Estimates, from a fitted model

Columns: ML-estimated shear modulus μ [GPa]; ML-estimated bulk modulus [GPa]; ML-estimated θ_D [K]; ML-estimated highest Γ-point phonon frequency [cm⁻¹]; ML-estimated atomic volume [Å³]
CoCuNi = 67, 164, 410, 293, 11.26
Sb1.31As2.69 = 29.5, 47.0, 250, 217, 24.2
LiZnF3 = 38.7, 79, 460, 546, 10.26
Ce0.04Ca0.96 = 8.6, 18.5, 230, 176, 43.9
Rb2H3GaO4 = 14.5, 31.0, 270, 2607, 14.27
Co3.76Cd0.24N = 73, 204, 390, 593, 10.56
SnB2Mo2 = 119, 204, 470, 679, 12.60
Zr3GaC = 88, 133, 420, 560, 17.70
Se3O2 = 9.8, 17.6, 170, 608, 21.0
Na3Eu3ZnF11 = 25.2, 57, 320, 439, 14.73
Mg0.04Cd1.96Si (space group Fm-3m, No. 225) = 29.6, 62, 250, 245, 21.8
Ta2CuC = 77, 221, 300, 687, 13.50
Nb1.81Zr0.19OsC = 132, 281, 420, 615, 13.83
Ti3Si0.71Ge0.29C2 = 137, 177, 750, 680, 12.05
EuY2IO4 = 38.0, 80, 300, 618, 17.64
B14IrNi = 157, 236, 830, 1071, 7.56
CoCl3 (cobalt trichloride) = 13.6, 23.1, 230, 382, 21.5
Eu4Mn3Ge3C2 = 42.6, 61, 270, 483, 20.2
Tb0.31Gd0.69Co3 = 46.6, 121, 280, 292, 14.96
NaLa2VO6 = 41.8, 82, 380, 810, 13.90
Mo4TaSiB2 = 161, 276, 500, 590, 12.67
Hf3Si0.8Ge0.2C2 = 129, 191, 450, 654, 14.30
Fe0.6Sb1.4Te3 (space group R-3m) = 16.9, 30.5, 160, 184, 29.2
ZnSb2 = 23.9, 44.8, 230, 208, 29.6